Values estimated by a neural network for real and hypothetical materials (not first-principles results):

With ML-r²SCAN+rVV10, we obtain for ZnSiNP (space group I2$_1$2$_1$2$_1$) a cohesive energy of 4.39 eV/atom. Calculations on La$_{16}$PuP$_{12}$S$_6$ (space group P2$_1$/m) with ML-r²SCAN+rVV10 yield a cohesive energy of 5.85 eV/atom. With ML-r²SCAN, we obtain for Ni$_{13}$Ru$_2$ (space group P$\bar{1}$) a cohesive energy of 4.83 eV/atom. Calculations on KGdW$_2$O$_8$ (space group C2/m) with ML-r²SCAN+rVV10 yield a cohesive energy of 6.53 eV/atom. With ML-r²SCAN, we obtain for La$_3$Nb$_2$CN$_4$ (space group R$\bar{3}$m) a cohesive energy of 6.46 eV/atom. Calculations on RbGaTe$_2$ (space group I4/mcm) with ML-r²SCAN yield a cohesive energy of 2.88 eV/atom. With ML-r²SCAN, we obtain for Mg3In2Si3O12 (space group R-3m) a cohesive energy of 5.57 eV/atom. Calculations on Sc$_{10}$Ga$_3$Sb$_3$ (space group P4$_2$/n) with ML-r²SCAN yield a cohesive energy of 4.32 eV/atom. With ML-r²SCAN+rVV10, we obtain for Zn3Ga2Hg2P2S11 (space group Cc) a cohesive energy of 3.22 eV/atom. With ML-r²SCAN, we obtain for Rb3Cu2CaF9 (space group Cmcm) a cohesive energy of 4.08 eV/atom. Calculations on YBiO$_3$ (space group P2$_1$/c) with ML-r²SCAN yield a cohesive energy of 5.49 eV/atom. With ML-r²SCAN, we obtain for Sc4Ru2IrGa (space group Immm) a cohesive energy of 5.59 eV/atom.